Calculated results with some random noise added

{"formula": "diamond cubic Si", "case": "B on the Si sublattice and substitutional Te on the Si site on neighbouring sites", "xc": "approximate HSE06", "equilibrium binding energy at the conduction band's bottom [eV]": 0.32}
{"formula": "germanium", "case": "single Ge vacancy directly beside one Sn atom in place of a host Ge atom", "xc": "approximate HSE06", "charge-neutral pair binding energy [eV]": 1.09}
{"formula": "sinoite (Si2N2O)", "case": "N in place of one O atom next to O replacing a N atom", "xc": "approximate HSE06", "remark": "some electrons of O_N(-3) may be the host's own", "binding energy (positive if they attract) (Fermi level at the conduction band's bottom) [eV]": -0.62}
{"formula": "4H-SiC", "case": "B_C-Ga_Si pair", "xc": "approximate HSE06", "defect-pair binding energy for B_C(0) + Ga_Si(0) → B_C–Ga_Si(0) [eV]": 1.51}
{"formula": "quartz-type GeO2", "case": "V_O defect paired with a single H interstitial at nearest-neighbour distance", "xc": "approximate HSE06", "binding energy of the pair in charge state +1 [eV]": 0.3}
{"formula": "zinc-blende ZnTe", "case": "N at a Te site paired with a H_i interstitial", "xc": "approximate HSE06", "remark": "the host may rearrange around N_Te–H_i(-2)", "charge-conserving binding energy for N_Te(-1) + H_i(-1) → N_Te–H_i(-2) [eV]": 1.11}
{"formula": "monoclinic ZrO2", "sg": "P21/c", "case": "Ge occupying one Zr site paired with the F_i defect at nearest-neighbour distance", "xc": "approximate HSE06", "remark": "Ge_Zr–F_i(+2) can rearrange into a lower defect; Ge_Zr–F_i can rearrange into a lower defect; the host may rearrange around Ge_Zr–F_i(+2); F_i(+1) can rearrange into a lower defect; F_i can rearrange into a lower defect", "binding energy (positive if they attract) (Ge_Zr(+1) + F_i(+1) → Ge_Zr–F_i(+2)) [eV]": 0.09}
{"formula": "α-Al2O3", "case": "one F atom in place of a host O atom paired with Ca substituting for Al at nearest-neighbour distance", "xc": "approximate HSE06", "neutral-state association energy [eV]": 7.88}